formula, space group, functional, result
triclinic AsSb₃Sr₂, No. 2, ML-r²SCAN+rVV10, shear modulus 19 GPa
tetragonal Cs₂O₄SrW, No. 82, ML-r²SCAN, hole mass 5 m_e